Machine-learning estimates for known or invented materials.

Calculations on a neutral Va$_{K}$ center in Ga2 Gd5 K10 S20 Sc3 (space group #56) (K-rich) with ML-DFT-r2SCAN yield a defect formation enthalpy ΔH$_f$ of 3.4 eV.
Calculations on a (1 1 0)-oriented surface of Ge1 Hf2 (space group #140) with ML-RPBE yield a ΔE_OH* (RPBE) of -2.1 eV.